# Properties predicted by machine learning for materials that may not exist (not simulated directly)

ML-r²SCAN+rVV10 gives amorphous Si32H39Ca11N18 at 2.027 g/cm³ (remark: a learned potential made the glass) a Young's modulus of elasticity of 64 GPa.
ML-r²SCAN+rVV10 predicts that non-crystalline Zr0.63Ta0.37O2.185 (remark: a learned potential made the glass) has a Young's modulus of elasticity of 122 GPa.
ML-r²SCAN+rVV10 predicts that non-crystalline In8Sb34Si58 (remark: a learned potential made the glass) has a Young's modulus of elasticity of 63 GPa.
ML-r²SCAN+rVV10 predicts that amorphous Si66B22P12 oxide (remark: a learned potential made the glass) has a Young's modulus of elasticity of 52.1 GPa.
ML-r²SCAN+rVV10 predicts that non-crystalline Hf0.35Al0.29Zr0.23Ti0.13O1.855 (remark: a learned potential made the glass) has a Young's modulus of elasticity of 144 GPa.
ML-DFT (r2SCAN) gives a-La26Mg31Mo34Ti9 (remark: a learned potential made the glass; the modulus is about 15% above a fully relaxed glass's) a Young's modulus of elasticity of 48.4 GPa.
ML-DFT (r2SCAN) predicts that a-Co74Ni19Ta7 (remark: a learned potential made the glass; the modulus is about 15% above a fully relaxed glass's) has a Young's modulus of elasticity of 159 GPa.
ML-r²SCAN+rVV10 predicts that amorphous In42Ir42Al16 oxide (remark: a learned potential made the glass) has a Young's modulus of elasticity of 101 GPa.
ML-DFT (r2SCAN) predicts that a-B16Ni84 (remark: a learned potential made the glass; the modulus is about 15% above a fully relaxed glass's) has a Young's modulus of elasticity of 128 GPa.
ML-r²SCAN+rVV10 predicts that non-crystalline Lu0.48Hf0.26Mg0.26O1.5 (remark: a learned potential made the glass) has a Young's modulus of elasticity of 129 GPa.
ML-r²SCAN+rVV10 gives non-crystalline Al29S5Se66 (remark: a learned potential made the glass) a Young's modulus of elasticity of 24.7 GPa.
ML-r²SCAN+rVV10 gives non-crystalline As15Ge32Se53 (remark: a learned potential made the glass) a Young's modulus of elasticity of 21.8 GPa.
ML-r²SCAN+rVV10 predicts that amorphous Ta47H25Si28 at 2.080 g/cm³ (remark: a learned potential made the glass) has a Young's modulus of elasticity of 170 GPa.
ML-r²SCAN+rVV10 gives non-crystalline B54C23H15O8 (2.292 g/cc) (remark: a learned potential made the glass) a Young's modulus of elasticity of 257 GPa.
ML-DFT (r2SCAN) gives a-Cr24Ni69Zr7 (remark: a learned potential made the glass; the modulus is about 15% above a fully relaxed glass's) a Young's modulus of elasticity of 124 GPa.
ML-r²SCAN+rVV10 predicts that amorphous Al57Hf17Si14Zr12 oxide (remark: a learned potential made the glass) has a Young's modulus of elasticity of 137 GPa.
ML-r²SCAN+rVV10 gives non-crystalline Si0.58Hf0.42OxNy (N/(N+O) = 0.06) (remark: a learned potential made the glass) a Young's modulus of elasticity of 93 GPa.
ML-r²SCAN+rVV10 predicts that non-crystalline Si0.42Ge0.32Ti0.19B0.07O1.965 (remark: a learned potential made the glass) has a Young's modulus of elasticity of 52.8 GPa.
ML-DFT (r2SCAN) gives a-B9Co15Fe76 (remark: a learned potential made the glass; the modulus is about 15% above a fully relaxed glass's) a Young's modulus of elasticity of 156 GPa.
ML-r²SCAN+rVV10 gives non-crystalline S26Se52Si22 (remark: a learned potential made the glass) a Young's modulus of elasticity of 11.1 GPa.
ML-r²SCAN+rVV10 gives non-crystalline B0.53C0.4Si0.07 (2.315 g/cc) (remark: a learned potential made the glass) a Young's modulus of elasticity of 262 GPa.
ML-r²SCAN+rVV10 gives a-In₂O₃–SnO₂–HfO₂–ZnO (39.9 mol% In₂O₃, 29.4 mol% SnO₂, 16.8 mol% HfO₂, 14 mol% ZnO) (remark: a learned potential made the glass) a Young's modulus of elasticity of 115 GPa.
ML-r²SCAN+rVV10 gives amorphous Si44Co29W27 oxide (remark: a learned potential made the glass) a Young's modulus of elasticity of 48.2 GPa.
ML-r²SCAN+rVV10 predicts that non-crystalline Zn0.65Zr0.27Hf0.08O1.35 (remark: a learned potential made the glass) has a Young's modulus of elasticity of 108 GPa.
ML-r²SCAN+rVV10 predicts that a-GeO₂–Ta₂O₅ (69.3 mol% GeO₂, 30.7 mol% Ta₂O₅) (remark: a learned potential made the glass) has a Young's modulus of elasticity of 71 GPa.
ML-r²SCAN+rVV10 gives amorphous Ge48Hf29Si23 (remark: a learned potential made the glass) a Young's modulus of elasticity of 103 GPa.
ML-r²SCAN+rVV10 gives amorphous Zn51Mg27Al22 oxide (remark: a learned potential made the glass) a Young's modulus of elasticity of 104 GPa.
ML-DFT (r2SCAN) gives a-Fe68P17Ti15 (remark: a learned potential made the glass; the modulus is about 15% above a fully relaxed glass's) a Young's modulus of elasticity of 144 GPa.
ML-r²SCAN+rVV10 predicts that amorphous Zr49H43C8 at 1.911 g/cm³ (remark: a learned potential made the glass) has a Young's modulus of elasticity of 100 GPa.
ML-r²SCAN+rVV10 predicts that non-crystalline Si–N–H (40 at.% Si, 21 at.% N and 39 at.% H, 1.898 g/cc) (remark: a learned potential made the glass) has a Young's modulus of elasticity of 59 GPa.
ML-r²SCAN+rVV10 gives non-crystalline Al0.58Si0.42OxNy (N/(N+O) = 0.41) (remark: a learned potential made the glass) a Young's modulus of elasticity of 175 GPa.
ML-r²SCAN+rVV10 gives non-crystalline Ge0.54Al0.37Si0.09OxNy (N/(N+O) = 0.5) (remark: a learned potential made the glass) a Young's modulus of elasticity of 142 GPa.